Rough figures, taken from calculations and perturbed at random

When the nearest-neighbour configuration of Ti at a site normally held by Hf and H at an interstitial site in monoclinic HfO2 [P21/c] is calculated with approximate HSE06, the association energy for Ti_Hf(-1) + H_i(+1) → Ti_Hf–H_i(0) is 0.76 eV. We ran approximate HSE06 on S on Ge's site next to Sn on Ge's site in diamond-cubic Ge [Fd-3m] and found that its binding energy at E_F = the conduction band's bottom is 0.19 eV.